Estimates for ideal, clean interfaces

film of cubic Ir(110) on C40 NbGe2(10-11)
functional: surrogate r2SCAN+rVV10
separation work: 4.61 J/m²